Surrogate-model predictions for known or invented materials (not calculations).

Within ML-r²SCANh, BaLi4B2N4 (No. 2) is found to have an energy of formation of -1.0 eV/atom. Within ML-r²SCAN, La10Th15Si6Ge5Pb9 (P-6m2) is found to have an energy of formation of -0.7 eV/atom. Re32Ti24C39 (No. 160) was studied in ML-r²SCAN, where its energy of formation equals -0.5 eV/atom. Within ML-r²SCAN, Fe6TiB4 (No. 121) is found to have an energy of formation of -0.3 eV/atom.